Estimated by a model fitted to DFT

Pm-3m ScRh3(100) on P212121 BaSiO3(001) / ML-predicted r2SCAN+rVV10 (remark: this method failed a lab check: work of separation) / W$_{sep}$: 1.04 J/m2
hexagonal Hf$_5$Al$_3$N(10-11) on top of tetragonal CuAl$_2$(211) / ML-predicted r2SCAN+rVV10 / W$_{sep}$: 3.14 J/m2